Values estimated by a neural network for materials that may not exist (not calculations):

[ML-r2SCAN+rVV10] titanium aluminide (101)/lanthanum phosphate (010) interface (remark: this method failed a lab check): reversible work per unit area to separate the interface into two free surfaces = 0.81 J/m2
[ML-r2SCAN+rVV10] thallium(0001)/TiAl-terminated Ti3AlN(001) interface (remark: this method failed a lab check): reversible work per unit area to separate the interface into two free surfaces = 1.55 J/m2
[ML-r2SCAN+rVV10] Ru(0001) on TiO2(110) (rutile structure) (remark: this method failed a lab check): reversible work per unit area to separate the interface into two free surfaces = 1.53 J/m2
[ML-r2SCAN+rVV10] iridium(001)/B-terminated rhenium diboride (0001) interface (remark: this method failed a lab check): reversible work per unit area to separate the interface into two free surfaces = 4.39 J/m2
[ML-r2SCAN+rVV10] Pd(111) on Al-ended Nb2AlC(0001) (211 MAX structure) (remark: this method failed a lab check): reversible work per unit area to separate the interface into two free surfaces = 4.76 J/m2
[ML-r2SCAN+rVV10] palladium(001)/ditungsten carbide (111) interface (remark: this method failed a lab check): reversible work per unit area to separate the interface into two free surfaces = 4.18 J/m2
[ML-r2SCAN+rVV10] titanium aluminide (101)/corundum-type indium oxide (0001) interface (remark: this method failed a lab check): reversible work per unit area to separate the interface into two free surfaces = 2.36 J/m2
[ML-r2SCAN+rVV10] Pt3Sn(111) on N-ended TaN(0001) (tungsten carbide structure) (remark: this method failed a lab check): reversible work per unit area to separate the interface into two free surfaces = 2.34 J/m2
[ML-r2SCAN+rVV10] CuAu(101)/lithium gallate (010) interface (remark: this method failed a lab check): reversible work per unit area to separate the interface into two free surfaces = 1.11 J/m2
[ML-r2SCAN+rVV10] zinc(0001)/Zr-terminated zirconium diboride (0001) interface (remark: this method failed a lab check): reversible work per unit area to separate the interface into two free surfaces = 3.38 J/m2
[ML-r2SCAN+rVV10] Au(001) on MgF2(110) (rutile structure) (remark: this method failed a lab check): reversible work per unit area to separate the interface into two free surfaces = 0.49 J/m2
[ML-r2SCAN+rVV10] titanium nitride (001)/potassium magnesium fluoride (110) interface (remark: this method failed a lab check): reversible work per unit area to separate the interface into two free surfaces = 0.63 J/m2
[ML-r2SCAN+rVV10] scandium trialuminide (111)/Sr-terminated strontium stannate (010) interface (remark: this method failed a lab check): reversible work per unit area to separate the interface into two free surfaces = 1.02 J/m2
[ML-r2SCAN+rVV10] zinc(0001)/B-terminated vanadium diboride (0001) interface (remark: this method failed a lab check): reversible work per unit area to separate the interface into two free surfaces = 1.84 J/m2
[ML-r2SCAN+rVV10] ruthenium(0001)/osmium dioxide (101) interface (remark: this method failed a lab check): reversible work per unit area to separate the interface into two free surfaces = 3.08 J/m2
[ML-r2SCAN+rVV10] Re(0001) on Na2O(110) (antifluorite structure) (remark: this method failed a lab check): reversible work per unit area to separate the interface into two free surfaces = 1.34 J/m2
[ML-r2SCAN+rVV10] CuPd(110)/niobium pentoxide (100) interface (remark: this method failed a lab check): reversible work per unit area to separate the interface into two free surfaces = 1.05 J/m2
[ML-r2SCAN+rVV10] nickel(111)/strontium fluoride (110) interface (remark: this method failed a lab check): reversible work per unit area to separate the interface into two free surfaces = 0.54 J/m2
[ML-r2SCAN+rVV10] potassium(110)/magnesium tungstate (010) interface (remark: this method failed a lab check): reversible work per unit area to separate the interface into two free surfaces = 0.52 J/m2
[ML-r2SCAN+rVV10] Sb(0001) on ZnGa2O4(001) (spinel structure) (remark: this method failed a lab check): reversible work per unit area to separate the interface into two free surfaces = 0.48 J/m2
[ML-r2SCAN+rVV10] Mg(0001) on Mo2N(101) (anti-anatase structure) (remark: this method failed a lab check): reversible work per unit area to separate the interface into two free surfaces = 2.41 J/m2
[ML-r2SCAN+rVV10] titanium nitride (001)/B-terminated scandium diboride (11−21) interface (remark: this method failed a lab check): reversible work per unit area to separate the interface into two free surfaces = 2.36 J/m2
[ML-r2SCAN+rVV10] CuPd(110)/4H-type silicon carbide (10−10) interface (remark: this method failed a lab check): reversible work per unit area to separate the interface into two free surfaces = 3.16 J/m2
[ML-r2SCAN+rVV10] CuAu(101)/baddeleyite-type zirconia(111) interface (remark: this method failed a lab check): reversible work per unit area to separate the interface into two free surfaces = 0.85 J/m2
[ML-r2SCAN+rVV10] indium(101)/O-terminated PdCoO2(0001) interface (remark: this method failed a lab check): reversible work per unit area to separate the interface into two free surfaces = 2.55 J/m2
[ML-r2SCAN+rVV10] Pt3Sn(111)/dinickel silicide (210) interface (remark: this method failed a lab check): reversible work per unit area to separate the interface into two free surfaces = 3.38 J/m2
[ML-r2SCAN+rVV10] osmium(0001)/dititanium nitride (111) interface (remark: this method failed a lab check): reversible work per unit area to separate the interface into two free surfaces = 4.27 J/m2
[ML-r2SCAN+rVV10] tantalum(110)/palladium silicide (11−21) interface (remark: this method failed a lab check): reversible work per unit area to separate the interface into two free surfaces = 4.11 J/m2
[ML-r2SCAN+rVV10] iridium(001)/YLF(112) interface (remark: this method failed a lab check): reversible work per unit area to separate the interface into two free surfaces = 0.60 J/m2
[ML-r2SCAN+rVV10] copper(111)/Mo-terminated trimolybdenum silicide (110) interface (remark: this method failed a lab check): reversible work per unit area to separate the interface into two free surfaces = 3.74 J/m2
[ML-r2SCAN+rVV10] lanthanum(001)/magnesium fluoride (101) interface (remark: this method failed a lab check): reversible work per unit area to separate the interface into two free surfaces = 0.83 J/m2